crystal & space group & case & method & result \\
\hline
cesium gadolinium chloride (CsGdCl$_4$) & C2/m, #12 & - & ML-r²SCAN and HSE06 & total (electronic + ionic) dielectric constant 6.34 \\
calcium gold silicide (CaAu$_2$Si) & P2$_1$/c, #14 & - & ML-r²SCAN, quasi-harmonic to first order & direction-averaged linear expansion coefficient α$_L$(300 K) computed with the r2SCAN functional 15.0 ppm/K \\
lead scandium phosphide (PbScP) & I4/mmm, #139 & - & ML-r2SCAN & B$_0$ 64 GPa \\
cesium lithium sulfide (CsLiS) & P4/nmm, #129 & (001) surface & ML-r2SCAN & E$_{vac}$ − E$_{VBM}$ 2.19 eV \\
P & Cmce, #64 & single silicon impurity atom & ML-r²SCAN+rVV10 & heat of solution ΔH$_{sol}$ from the pure element 0.72 eV \\
gallium rhenium oxide (Ga$_3$ReO$_8$) & P2$_1$/c, #14 & - & ML-r2SCAN & conduction-band effective mass 1.39 m_e \\
Ca$_2$CoSbO$_6$ & C2/m, #12 & O vacancy (Vac$_\text{O}$) diffusion, ion charge: -2, path: the easiest & ML-HSE06 on a learned potential's paths & E$_m$ 0.89 eV \\
Hf$_3$SiO & Pnma, #62 & (100) surface & ML-r2SCAN & specific surface energy 1.97 J/m² \\